| Formula | Symmetry | System | Method | Remark | Result |
|---|---|---|---|---|---|
| Sr3Ca3Ga8 | Immm, No. 71 | - | ML-r2SCAN meta-GGA | - | shear modulus 31 GPa |
| Rb5Y2Si4O13F | P21/m, No. 11 | F vacancy, defect formation energy minimized over growth conditions | ML-r²SCAN with HSE06 band edges | further charges may be stable | formation energy with Fermi level in mid gap 0.3 eV |
| Cu2GeSe3 | Cc | Cu vacancy, in the growth that favours it most | ML-r²SCAN with HSE06 band edges | further charges may be stable | formation energy with Fermi level in mid gap 0.3 eV |
| SrMg3GeSi | R-3m | (01-18) surface | an ML model of the study of adsorption in HSE06 (starting from r²SCAN's structures) | - | adsorption energy of OH by HSE06 -1.3 eV |
| LiZr3Zn2N | Fd-3m, No. 227 | - | ML-r2SCAN meta-GGA | - | bulk modulus 116 GPa |
| MgFe4Cu3 (100) surface | P1, No. 1 | - | ML-RPBE | - | adsorption energy of CO by RPBE -1.3 eV |
| La3PdCu3 | Cmcm, No. 63 | - | ML-r2SCAN meta-GGA | - | estimated band gap 0.0 eV |
| LiCu3AlSbO6 | P-6c2 | (11-20) surface | ML-r2SCAN meta-GGA | - | ionization energy 5.1 eV |
| TiLuC2 | Pm-3, No. 200 | - | ML-r²SCAN+rVV10 | - | energy of formation -0.5 eV/atom |
| bilayer GaSiTe3 | - | - | ML-r²SCAN+rVV10 | this method failed a lab check | work of separation 0.27 J/m² |
| K(110)/diamond-type C(001) | - | - | ML-r²SCAN+rVV10 with HSE06 band edges | - | electron barrier 3.8 eV |
| BaVSeS2 | Amm2 | (100) surface | ML-r²SCAN+rVV10 | - | work function 4.5 eV |